Machine-learning estimates, not calculations

crystal & space group & system & method & remark & result \\
\hline
HfZrO4 & Pc & O_Zr-Sb_Hf complex, an ordered alloy & ML-HSE06 & shallow levels aren't counted & transition level above valence band (-3/-5) 4.41 eV \\
α-Al2O3 & R-3c & Ti atom occupying an Al site paired with a Cr atom at an interstitial site & ML-predicted HSE06 & shallow levels aren't counted & transition level above valence band (+4/+3) 1.13 eV \\
bulk hexagonal BN & - & K_B-V_B pair & ML-estimated HSE06 & shallow levels aren't counted & ε(-2/-3) above the valence band maximum 4.75 eV \\
monoclinic HfO2 & P21/c & extra Cu atom between lattice sites adjacent to the W-on-Hf substitution & ML-predicted HSE06 & shallow levels aren't counted & transition level above valence band (+4/+3) 1.73 eV \\
4H-SiC & P63mc & single P atom replacing C next to Ag substituting for C & surrogate HSE06 & shallow levels aren't counted & position of the -1/-2 level above the VBM 2.34 eV \\